As$_{2}$OTe$_{2}$ in C2/m by ML-r2SCAN meta-GGA → high-frequency dielectric constant ε$_{∞}$ (r2SCAN) 14.6
MnTcO$_{3}$F in Cc by ML-r2SCAN+U → modulus of rigidity (G) 63 GPa
Ti$_{25.8}$Hf$_{12.2}$O$_{34.1}$N$_{27.9}$ glass by ML-r2SCAN+rVV10 (remark: a learned potential made the glass) → formation energy per atom (E$_{form}$) -2.58 eV per atom
KTaO$_{3}$/Ba$_{0.5}$Pb$_{0.5}$SnO$_{3}$ grown on NdScO$_{3}$(001) by an ML model of a dielectric-dependent hybrid + spin-orbit coupling (remark: this method failed a lab check) → conduction band lineup (second layer measured from the first layer) -0.38 eV
W2O3S in P-6m2 by ML-HSE06 hybrid DFT → ε$_{∞}$ 7.75
a-SiO$_{2}$/(In,Pr)O$_{x}$/a-HfO$_{2}$ (In:Pr = 50:50 in the interlayer) by ML-r2SCAN meta-GGA (remark: a learned potential made the glass; this method failed a lab check; the HfO2 is largely crystalline) → V$_{th}$ shift -0.409 V
Tm$_{2}$Sb$_{2}$Te$_{3}$Au$_{2}$S$_{8}$ in Pcca, I$_\text{S}$ defect by ML-r2SCAN+rVV10 with HSE06 band edges (remark: further charges may be stable; 4f levels left out) → transition level ε(+/0) measured from the VBM 0.99 eV
amorphous As38Nb21Si13Sb28 by ML-r2SCAN with HSE06's shift (remark: a learned potential made the glass; this method failed a lab check) → estimated E$_{Tauc}$ 1.30 eV
BaSr$_{3}$Ir in P2$_{1}$, neutral V$_\text{Ir}$ defect, iridium-rich environment by ML-r2SCAN meta-GGA → defect formation energy 0.65 eV
YSeF in P63/mmc by ML-r2SCAN meta-GGA → Tr(κ$_{L}$)/3 of the isotopically pure material at 300 K (BTE, r2SCAN functional) 6.3 W/mK
NiTcZrO6 in P21/m by ML-HSE06 hybrid DFT → ε$_{∞}$ 6.76
SrCaCdBi2 in Cmc21 by ML-r2SCAN+rVV10 → estimated band-gap energy 0.26 eV
In$_{25.3}$B$_{12.3}$Sn$_{2}$O$_{60.4}$ glass by ML-r2SCAN+rVV10 (remark: a learned potential made the glass) → Young's modulus E 96 GPa
Nd2YIn3Sn5O17 in P63cm, (11-20) surface, from the bulk band edges by ML-r2SCAN meta-GGA (remark: 4f levels left out) → ionisation energy 5.24 eV
crystalline ZrN gate on HfSiO$_{4}$, with 4.5 interfacial O atoms per nm² by ML-r2SCAN meta-GGA (remark: a learned potential made the glass; this method failed a lab check) → effective metal work function 4.38 eV
KAgSeF$_{6}$ in P312, (0001) surface by ML-r2SCAN+rVV10 → ionisation energy 5.56 eV